About these data: all values are estimated by a machine-learned model of the named method and are neither calculated nor measured. Some random noise has been added.

In ML-predicted DFT-HSE06, the neutral-pair binding energy associated with the niobium-on-W substitution immediately neighbouring silicon occupying one S site in 1L WS2 is 0.43 eV.
Our ML-predicted DFT-HSE06 estimate of the binding energy (neutral pair from neutral constituents, positive if bound) for a Mn interstitial defect complexed with a F interstitial defect in 3C-silicon carbide is 2.4 eV.
For reference, the ML-predicted DFT-HSE06 pair binding energy for a single gallium atom replacing Mo and one molybdenum atom adsorbed on the sheet side by side in 1L MoS2 (remark: all defects neutral) is 3.0 eV.
Question: For a N_C-Na_i pair in 3C-silicon carbide (F-43m), what is the pair binding energy (neutral defects, isolated defects minus complex) in ML-predicted DFT-HSE06? Answer: about 1.34 eV.
In this work, the Eb (neutral pair from neutral constituents, isolated defects minus complex) for Se on O's site next to interstitial Mn in HfZrO4 (Pc, an ordered alloy) at the ML-predicted DFT-HSE06 level is 0.0 eV.
If you need the association energy for neutral pair from neutral constituents (energy cost of separating the pair) for the (V(As)–S(As)) defect complex in CuAu-type In0.5Ga0.5As (compositionally ordered alloy), ML-predicted DFT-HSE06 gives 0.4 eV.
The value we adopt for the ML-predicted DFT-HSE06 binding energy (positive if they attract) (between neutral defects) of a S–Na defect pair (S$_\text{i}$–Na$_\text{Si}$) in zircon-type HfSiO$_{4}$ is 7.35 eV.
